Estimates for ideal, clean interfaces

Fd3̄m PrPt₂(111)/P2₁/c La₂SiO₅(010) stack by ML-predicted r2SCAN+rVV10 (remark: this method failed a lab check: work of separation) → work of separation 1.58 J m⁻²
R3̄ MgPdF₆(0001)/P3₁21 AlPO₄(0001) stack by ML-predicted r2SCAN+rVV10 → work of separation 1.76 J m⁻²
I4/mmm In(001) on I4/mcm Mo2B(211) by ML-predicted r2SCAN+rVV10 → work of separation 2.58 J m⁻²
P-6m2 WN(0001) on Im-3m Li(111) by ML-predicted r2SCAN+rVV10 → work of separation 4.85 J m⁻²
P2₁/c HfO₂(101̄)/F4̄3m BAs(100) stack by ML-predicted r2SCAN+rVV10 → work of separation 1.38 J m⁻²
Fm3̄m Pt(100)/Cmc2₁ WP₂(111) stack by ML-predicted r2SCAN+rVV10 → work of separation 3.86 J m⁻²
I4/m Zr₅Te₄(110)/Pnma ZrPtGe(100) stack by ML-predicted r2SCAN+rVV10 → work of separation 2.24 J m⁻²
P4/mmm NbRu(111)/Cmcm TiSi₂(001) stack by ML-predicted r2SCAN+rVV10 → work of separation 4.1 J m⁻²
Fd3̄m ZrW₂(100)/I4₁/amd Mo₂N(001) stack by ML-predicted r2SCAN+rVV10 → work of separation 4 J m⁻²
Pm3̄n Nb₃Pt(111)/P6₃/mmc Ti(0001) stack by ML-predicted r2SCAN+rVV10 → work of separation 4.52 J m⁻²
Cmcm SnSe(010)/I4̄ Cu₂ZnGeTe₄(001) stack by ML-predicted r2SCAN+rVV10 → work of separation 0.61 J m⁻²
I4̄2d AgAlSe₂(110)/I4/mcm KN₃(112) stack by ML-predicted r2SCAN+rVV10 → work of separation 0.6 J m⁻²
Pm-3m NiAl(110) on R-3m Ti5Al2C3(0001) by ML-predicted r2SCAN+rVV10 → work of separation 4.17 J m⁻²
P6₃/mmc Os(101̄0)/Im3̄m Mo(100) stack by ML-predicted r2SCAN+rVV10 → work of separation 5.91 J m⁻²
I4/mcm Mo2B(001) on I4/mmm Pt2Si(112) by ML-predicted r2SCAN+rVV10 → work of separation 4.26 J m⁻²
In(101) on Pd2Si(0001) (Fe2P structure) by ML-predicted r2SCAN+rVV10 (remark: this method has passed no lab check, and failed one on pairs that react) → work of separation 2.06 J m⁻²
Fm-3m Co2MnSi(110) on Fm-3m PrH2(110) by ML-predicted r2SCAN+rVV10 → work of separation 2.54 J m⁻²
Fm3̄m LaTe(100)/Pnma Nb₂C(100) stack by ML-predicted r2SCAN+rVV10 → work of separation 1.93 J m⁻²
Fm3̄m ZrC(100)/Pm3̄m ScPt₃(100) stack by ML-predicted r2SCAN+rVV10 → work of separation 3.01 J m⁻²
Pm3̄m Ti₃AlN(111)/P4/mmm TiAlN₂(001) [rock salt (100)] stack by ML-predicted r2SCAN+rVV10 → work of separation 2.97 J m⁻²
P63/mmc Hf2S(10-12) on I4/mmm Ca4Sb2O(001) by ML-predicted r2SCAN+rVV10 (remark: this method failed a lab check: work of separation) → work of separation 1.46 J m⁻²
P6̄m2 ZrTe(112̄0)/Pm3̄m MgAg(100) stack by ML-predicted r2SCAN+rVV10 → work of separation 1.39 J m⁻²
Cmcm NiB(010)/Fm3̄m Co₂MnGe(100) stack by ML-predicted r2SCAN+rVV10 → work of separation 4.68 J m⁻²
R3̄m NaScO₂(0001)/Pnma CaTiO₃(001) stack by ML-predicted r2SCAN+rVV10 → work of separation 0.67 J m⁻²